Neural-network predictions for known or invented materials (not simulated directly).

ML-r²SCAN+rVV10 run on cubic YPt3(111)/cubic TiPtSn(110) junction (remark: this method failed a lab check) finished: work of interfacial separation = 3.7 J/m^2
ML-r²SCAN+rVV10 run on tetragonal PbF4(001)/orthorhombic Ru5Si3(110) junction (remark: this method failed a lab check) finished: work of interfacial separation = 3.3 J/m^2
ML-r2SCAN run on GdI2Br (I4/m), (130) face finished: surface energy σ = 0.1 J/m^2
ML-r²SCAN+rVV10 with HSE06 band edges run on Fm-3m Cu(100) on Fm-3m MgO(100) (remark: this method failed a lab check) finished: φBn = 3.4 eV